Machine-learning estimates, not calculations

ML-estimated HSE06 run on polar orthorhombic HfO2 [Pca21], Zr on Hf's site next to interstitial H finished: binding energy (positive if they attract) (between neutral defects) = 0.1 eV
ML-estimated HSE06 run on h-BN [P63/mmc], F_N-Ga_B complex finished: neutral complex dissociation energy = 2.77 eV
ML-predicted HSE06 run on 4H-SiC, As_Si-Ru_C pair finished: equilibrium binding energy at mid-gap = 0.19 eV
ML-HSE06 run on rhombohedral LaAlO3, Mo on Al's site next to Sc on Al's site finished: binding energy (positive if they attract) (Fermi level at mid-gap) = 0.08 eV
ML-estimated HSE06 run on α-SnO [P4/nmm], first-neighbour pair formed by Lu on the Sn sublattice and a single Mn interstitial finished: binding energy of the +1 complex = 0.79 eV
estimated HSE06 run on zinc-blende CdTe, nearest-neighbor pair of a P_Te substitution and Hf at a Cd site finished: defect-pair binding energy for Hf_Cd(+2) + P_Te(-1) → Hf_Cd–P_Te(+1) = 0.84 eV
ML-estimated HSE06 run on HfZrO4 [Pc], Cu in place of one Hf atom paired with interstitial H, an ordered alloy finished: fixed-charge binding energy for Cu_Hf(-1) + H_i(+1) → Cu_Hf–H_i(0) = 0.92 eV
ML-HSE06 run on wurtzite AlN, In on Al's site next to Y on Al's site finished: binding energy (positive if they attract) (between neutral defects) = -0.09 eV